crystal & space group & case & functional & work function φ [eV] \\
\hline
Fe9ZnGe2 & P-3m1 & (11-20) surface & ML-r²SCAN & 4.7 \\